{"compound": "S4As2Te7", "space_group": "#166", "method": "ML-HSE06 hybrid DFT", "predicted least direct gap [eV]": 0.75}
{"compound": "Cs10MoCo14O3SN2", "space_group": "P1", "method": "ML-HSE06 hybrid DFT", "predicted least direct gap [eV]": 1.33}
{"compound": "Tl2Mg3Se4", "space_group": "#69", "method": "ML-r2SCAN meta-GGA", "predicted least direct gap [eV]": 1.79}
{"compound": "ordered ZnSn0.5Si0.5As2", "space_group": "#82", "method": "ML-HSE06 hybrid DFT", "predicted least direct gap [eV]": 1.37}
{"compound": "ScNbO4", "space_group": "I-4", "method": "ML-r²SCAN+rVV10", "predicted least direct gap [eV]": 4.85}
{"compound": "Ge2Mn9O13", "space_group": "P-1", "method": "ML-HSE06 hybrid DFT", "predicted least direct gap [eV]": 2.31}
{"compound": "TcBr3", "space_group": "Cmcm", "method": "ML-HSE06 hybrid DFT", "predicted least direct gap [eV]": 1.52}
{"compound": "Hg2Sb6Pb3O16", "space_group": "#2", "method": "ML-HSE06 hybrid DFT", "predicted least direct gap [eV]": 3.19}